Surrogate-model predictions

We ran ML-estimated HSE on the Sr_Si-Fe_i complex in alpha-quartz silicon(IV) oxide in No. 154 and found that its binding energy (positive if they attract) (Fermi level at mid-gap) is 3.05 eV.